At the ML-r2SCAN+rVV10 with HSE06 band edges level, CdTe(110) covered by β-W(110) (remark: this method failed a lab check) shows a Schottky barrier Φ$_p$ of 1.20 eV.

At the ML-r2SCAN+rVV10 with HSE06 band edges level, SnF$_4$(001) covered by PtCoO$_2$(01-12) (remark: this method failed a lab check) shows a Schottky barrier Φ$_p$ of 5.51 eV.

According to ML-r2SCAN+rVV10 with HSE06 band edges, P63/mmc WB2(0001) on Fm-3m AgBr(111) (remark: this method failed a lab check) has a Schottky barrier Φ$_p$ of 1.51 eV.

At the ML-r2SCAN+rVV10 with HSE06 band edges level, R-3m Bi(0001) on R-3 CaPdF6(01-12) (remark: this method failed a lab check) shows a Schottky barrier Φ$_p$ of 3.69 eV.

At the ML-r2SCAN+rVV10 with HSE06 band edges level, Fm-3m Al(111) on P21/c As2Se3(010), fit 2 (remark: this method failed a lab check) shows a Schottky barrier Φ$_p$ of 0.93 eV.

At the ML-r2SCAN+rVV10 with HSE06 band edges level, Pnma IrSi(101) on I4/mmm Sr2SnO4(001) (remark: this method failed a lab check) shows a Schottky barrier Φ$_p$ of 3.97 eV.

According to ML-r2SCAN+rVV10 with HSE06 band edges, hexagonal GaN(11-20) covered by HfIr$_3$(110), coincidence cell 2 (remark: this method failed a lab check) has a Schottky barrier Φ$_p$ of 1.90 eV.

According to ML-r2SCAN+rVV10 with HSE06 band edges, Fm-3m TiN(100) on I-42d AgAlS2(103) (remark: this method failed a lab check) has a Schottky barrier Φ$_p$ of 1.92 eV.

According to ML-r2SCAN+rVV10 with HSE06 band edges, Fm-3m LaMg3(100) on P-6m2 InSe(0001) (remark: this method failed a lab check) has a Schottky barrier Φ$_p$ of 0.46 eV.

At the ML-r2SCAN+rVV10 with HSE06 band edges level, Ca$_3$VN$_3$(010) covered by NbRh$_3$(110) (remark: this method failed a lab check) shows a Schottky barrier Φ$_p$ of 1.20 eV.

According to ML-r2SCAN+rVV10 with HSE06 band edges, BaPdS$_2$(110) covered by La$_2$BiO$_2$(101) (remark: this method failed a lab check) has a Schottky barrier Φ$_p$ of 1.18 eV.

At the ML-r2SCAN+rVV10 with HSE06 band edges level, InSb(110) covered by Cu(110) (remark: this method failed a lab check) shows a Schottky barrier Φ$_p$ of 0.28 eV.

At the ML-r2SCAN+rVV10 with HSE06 band edges level, Y$_3$Al$_5$O$_{12}$(100) covered by SiTe$_2$(0001) (remark: this method failed a lab check) shows a Schottky barrier Φ$_p$ of 3.03 eV.

At the ML-r2SCAN+rVV10 with HSE06 band edges level, SiS$_2$(110) covered by NbIr$_3$(110) (remark: this method failed a lab check) shows a Schottky barrier Φ$_p$ of 2.30 eV.

At the ML-r2SCAN+rVV10 with HSE06 band edges level, LiCl(100) covered by hexagonal La(0001) (remark: this method failed a lab check) shows a Schottky barrier Φ$_p$ of 5.50 eV.

At the ML-r2SCAN+rVV10 with HSE06 band edges level, GeAsSe(001) covered by VTc(110) (remark: this method failed a lab check) shows a Schottky barrier Φ$_p$ of 1.09 eV.

At the ML-r2SCAN+rVV10 with HSE06 band edges level, ZnSe(111)A covered by MoC(10-10), coincidence cell 3 (remark: this method failed a lab check) shows a Schottky barrier Φ$_p$ of 1.10 eV.

At the ML-r2SCAN+rVV10 with HSE06 band edges level, RbTmS$_2$(10-11) covered by LaPt$_2$(110) (remark: this method failed a lab check; 4f levels left out) shows a Schottky barrier Φ$_p$ of 2.76 eV.

According to ML-r2SCAN+rVV10 with HSE06 band edges, Zr$_3$GeO$_8$(001) covered by Al(111) (remark: this method failed a lab check) has a Schottky barrier Φ$_p$ of 4.66 eV.

According to ML-r2SCAN+rVV10 with HSE06 band edges, Ag$_2$ZnSnS$_4$(103) covered by monoclinic MoO$_2$(10-1) (remark: this method failed a lab check) has a Schottky barrier Φ$_p$ of 0.80 eV.

At the ML-r2SCAN+rVV10 with HSE06 band edges level, Fm-3m PaAs(100) on P212121 BaGeO3(001) (remark: this method failed a lab check) shows a Schottky barrier Φ$_p$ of 5.23 eV.

At the ML-r2SCAN+rVV10 with HSE06 band edges level, NaAlF$_4$(010) covered by Mo$_2$N(100) (remark: this method failed a lab check) shows a Schottky barrier Φ$_p$ of 7.32 eV.

According to ML-r2SCAN+rVV10 with HSE06 band edges, OsAs$_2$(010) covered by Nb$_3$Te$_4$(10-10) (remark: this method failed a lab check) has a Schottky barrier Φ$_p$ of 1.03 eV.

At the ML-r2SCAN+rVV10 with HSE06 band edges level, P-6m2 ZrTe(10-10) on P-1 HfZrO4(110) [baddeleyite (110)], fit 2 (remark: this method failed a lab check) shows a Schottky barrier Φ$_p$ of 2.62 eV.

At the ML-r2SCAN+rVV10 with HSE06 band edges level, Sr$_2$NI(11-20) covered by NbIr$_3$(110) (remark: this method failed a lab check) shows a Schottky barrier Φ$_p$ of 1.79 eV.

According to ML-r2SCAN+rVV10 with HSE06 band edges, RbSmS$_2$(10-11) covered by NbTe$_2$(10-1) (remark: this method failed a lab check; 4f levels left out) has a Schottky barrier Φ$_p$ of 1.35 eV.

According to ML-r2SCAN+rVV10 with HSE06 band edges, CsCl(110) covered by Zr(0001) (remark: this method failed a lab check) has a Schottky barrier Φ$_p$ of 5.10 eV.

According to ML-r2SCAN+rVV10 with HSE06 band edges, SnSe(100) [Pnma] covered by TiN(100) (remark: this method failed a lab check) has a Schottky barrier Φ$_p$ of 1.15 eV.

At the ML-r2SCAN+rVV10 with HSE06 band edges level, hexagonal GaN(11-20) covered by CoSn$_2$(101) (remark: this method failed a lab check) shows a Schottky barrier Φ$_p$ of 2.10 eV.

At the ML-r2SCAN+rVV10 with HSE06 band edges level, MgO(100) covered by Sc$_5$Si$_3$(10-10) (remark: this method failed a lab check) shows a Schottky barrier Φ$_p$ of 4.61 eV.

At the ML-r2SCAN+rVV10 with HSE06 band edges level, MgO(100) covered by CuSe$_2$(010), coincidence cell 2 (remark: this method failed a lab check) shows a Schottky barrier Φ$_p$ of 1.47 eV.

According to ML-r2SCAN+rVV10 with HSE06 band edges, P63/mmc Hf(0001) on P21 Te2O5(001) (remark: this method failed a lab check) has a Schottky barrier Φ$_p$ of 2.81 eV.